Surrogate-model predictions

ML-estimated HSE06 hybrid DFT predicts that N on O's site next to Sn on Ge's site in rutile GeO2 (P42/mnm) has a binding energy ((N(O)-Sn(Ge)) (q = 0) formed from N(O) (q = 0) + Sn(Ge) (q = 0), energy cost of separating the pair) of -0.12 eV.

surrogate HSE06 hybrid DFT predicts that a defect pair of an In vacancy and Cl on the O site in c-diindium trioxide has a binding energy ((Cl(O)-V(In)) (q = +2) formed from Cl(O) (q = +1) + V(In) (q = +1), energy cost of separating the pair) of 1.08 eV.

estimated HSE06 hybrid DFT predicts that Cu on Si's site next to Na on Si's site in α-quartz SiO2 (P3221) (remark: shallow levels aren't counted) has a (5-/6-) transition level below the conduction band of 1.8 eV.

ML-HSE06 hybrid DFT gives a defect pair of F in an interstitial position and Ge on the C site in 4H-carborundum (remark: shallow levels aren't counted) a (2+/+) double donor level above the valence band of 0.33 eV.

estimated HSE06 hybrid DFT gives a defect pair of Mn in an interstitial position and Sn on a lattice site in germanium a binding energy ((Sn(Ge)-Mn(i)) (q = 0) formed from Sn(Ge) (q = 0) + Mn(i) (q = 0), energy cost of separating the pair) of 0.07 eV.

ML-predicted HSE06 hybrid DFT gives a defect pair of Zr on the Hf site and Re on the Hf site in o-hafnium(IV) oxide (Pca2_1, orthorhombic) (remark: shallow levels aren't counted) a (2+/+) double donor level above the valence band of 2.64 eV.

ML-HSE06 hybrid DFT gives a defect pair of Cu in an interstitial position and Pt on a lattice site in elemental silicon (remark: shallow levels aren't counted) a (+/0) donor level above the valence band of 0.47 eV.

ML-predicted r2SCAN meta-GGA gives interstitial Bi (Bi(i)) diffusion in tetragonal zirconium(IV) oxide (P4_2/nmc, tetragonal) (charge state +3) a migration barrier of 1.94 eV.